{"compound": "two-layer CdB₂Te₄", "method": "ML-r2SCAN+rVV10", "remark": "this method failed a lab check", "reversible work of separation per unit interface area [J/m2]": 0.310}
{"compound": "MgZnSi₂P₄", "space_group": "I4̄", "method": "ML-r2SCAN meta-GGA", "remark": "without LO-TO splitting", "highest optical phonon frequency at Γ [cm^-1]": 485}
{"compound": "Ho₂CF₂", "space_group": "P3̄m1", "method": "ML-r2SCAN, quasi-harmonic to first order", "direction-averaged linear expansion coefficient αL(300 K) computed with the r2SCAN functional [×10⁻⁶ K⁻¹]": 11.0}
{"compound": "GaAs0.8125P0.1875/AlAs0.25P0.75 on GaAs(001)", "method": "ML-HSE06+SOC", "remark": "this method failed a lab check", "conduction band lineup (AlAs₀.₂₅P₀.₇₅ measured from GaAs₀.₈₁₂₅P₀.₁₈₇₅) [eV]": -0.35}
{"compound": "YCrTe₃", "space_group": "R3m", "system": "(112̄0)-oriented surface", "method": "ML-RPBE", "ΔE_H (RPBE) [eV]": 0.16}
{"compound": "crystalline PtW on amorphous ZrO2 with 4.5 O/nm² between them", "method": "ML-r2SCAN meta-GGA", "remark": "a learned potential made the glass", "work of separation W_sep without relaxation [J/m2]": 3.10}
{"compound": "Cd₂In₄Sn₂SbP₇", "space_group": "Cm", "method": "ML-HSE06 hybrid DFT", "predicted bandgap energy [eV]": 0.80}
{"compound": "junction between InP and InGaP (25% In), strained to InP (001)", "method": "ML-HSE06+SOC", "remark": "this method failed a lab check", "conduction band lineup (In₀.₂₅Ga₀.₇₅P measured from InP) [eV]": 0.19}
{"compound": "amorphous Cu76Si15Y9", "method": "ML-r2SCAN meta-GGA", "remark": "a learned potential made the glass", "formation energy [eV per atom]": -0.13}
{"compound": "CoTa₄S₈", "space_group": "P2/m", "method": "ML-HSE06 hybrid DFT", "predicted bandgap energy [eV]": 0.00}
{"compound": "amorphous Si₀.₄₅Ti₀.₃₁Mg₀.₂₄Ox", "method": "an ML model of a learned potential", "ρ [g/cm³]": 2.95}
{"compound": "SnSe₃O₈", "space_group": "Ia3̄", "method": "ML-r2SCAN meta-GGA", "optical permittivity ε_opt": 3.43}
{"compound": "RhPd4Sn4Ga", "space_group": "R3m", "method": "ML-HSE06+D3", "predicted bandgap energy [eV]": 0.00}
{"compound": "V₈Rh₃Ag", "space_group": "P4/mmm", "method": "ML-r2SCAN meta-GGA", "bulk modulus K [GPa]": 191}
{"compound": "Na₂GeO₃ (sodium germanate)", "space_group": "P2₁/c", "method": "ML-r2SCAN meta-GGA", "r2SCAN electronic dielectric constant": 2.63}
{"compound": "Ca₈Ga₂Al", "space_group": "C2/m", "system": "(100)-oriented surface", "method": "ML-r2SCAN meta-GGA", "surface energy γ [J/m2]": 0.61}
{"compound": "BaTi₃(BO₃)₄", "space_group": "C2", "method": "ML-r2SCAN+U", "average electron effective mass [mₑ]": 7.4}
{"compound": "Y₁₂Fe₆Sb", "space_group": "Im3̄", "method": "ML-r2SCAN meta-GGA", "remark": "without LO-TO splitting", "highest optical phonon frequency at Γ [cm^-1]": 229}
{"compound": "Fdd2 PtF₄(100)/Cm ScAl₃N₄(010) [wurtzite (11-20)] stack", "method": "ML-r2SCAN+rVV10 with HSE06 band edges", "valence band lineup (PtF₄ measured from ScAl₃N₄) [eV]": -0.32}
{"compound": "Be₅SeS₄", "space_group": "R3m", "system": "Sr-for-Se substitution", "method": "ML-HSE06 hybrid DFT", "remark": "further charges may be stable", "trap level Et − Ev (+/0) [eV]": 2.17}
{"compound": "YTi₄N₄", "space_group": "I4/m", "method": "ML-r2SCAN meta-GGA", "E_form [eV per atom]": -1.76}
{"compound": "amorphous Ge₀.₆₅Se₀.₂₉Sb₀.₀₆", "method": "ML-r2SCAN+rVV10", "remark": "a learned potential made the glass", "ρ [g/cm³]": 5.06}
{"compound": "LiGaSn₂As₄", "space_group": "I4̄", "method": "ML-r2SCANh", "optical permittivity ε_opt": 11.0}
{"compound": "TaRh₆In₅", "space_group": "P4/mmm", "method": "ML-r2SCAN meta-GGA", "predicted bandgap energy [eV]": 0.00}